# Predictions of a model fitted to DFT for materials that may not exist (not first-principles results)

Task: estimate the ML-PBEsol result for HfNbB3 (space group Cmcm).
Answer: resistivity at 300 K 9 μΩ cm

Task: estimate the ML-HSE06 result for CsCuNpS3 (space group Cmcm).
Answer: estimated band gap 2.0 eV

Q: What does an ML model of the study of adsorption in HSE06+D4 (starting from r2SCAN's structures) give for the (101) surface of PrBe14AlAgPt3 (space group I4/mmm)?
A: The adsorption energy of S by HSE06+D4 is -2.9 eV.

Task: estimate the ML-HSE06 result for Sr12Ni9NO29 (space group P21/c).
Answer: electronic permittivity 4.7

Q: What does ML-r2SCAN+rVV10 with HSE06 band edges give for ML HfSe2 on a Pt (111) electrode (remark: this method failed a lab check)?
A: The electron barrier is 0.5 eV.

Q: What does ML-r2SCAN give for the (140) surface of Ho2LaOsB8 (space group Pmc21)?
A: The surface energy is 2.1 J/m2.

Q: What does ML-r2SCAN give for disodium tin trioxide (space group Pmma)?
A: The formation energy is -1.9 eV/atom.

Task: estimate the ML-r2SCAN+U result for Ba6MgZn2Ni3O15 (space group P1).
Answer: hole mass 8 m_e

Task: estimate the ML-r2SCAN+U result for MoB2O6 (space group C2).
Answer: bulk modulus 40 GPa

Q: What does ML-r2SCAN give for Fe and W on each other's sites in WFe (space group Pmma) (charge: 0)?
A: The energy to exchange two nearby atoms is 0.3 eV.

Task: estimate the ML-HSE06 result for Pb4Al6O13 (space group I-43m).
Answer: estimated band gap 4.0 eV

Q: What does ML-HSE06 give for the (11-20) surface of BaInAlF6 (space group P3m1) (from the bulk band edges)?
A: The ionization potential is 6.4 eV.

Task: estimate the ML-r2SCAN result for the amorphous ZrO2/Mo3Pt interface (remark: a learned potential made the glass).
Answer: unrelaxed work of separation 2.8 J/m²

Task: estimate the ML-r2SCAN result for Ga and Si on each other's sites in SrGa2Si2 (space group P-3m1) (charge: 0).
Answer: energy to exchange two nearby atoms 0.6 eV

Task: estimate the ML-r2SCAN result for LaCr4C4 (space group P6/mmm).
Answer: resistivity at 300 K 77 μΩ cm

Task: estimate the ML-r2SCAN+rVV10 result for amorphous Si37Ta34Zr29 oxide (remark: a learned potential made the glass).
Answer: formation energy -3.1 eV/atom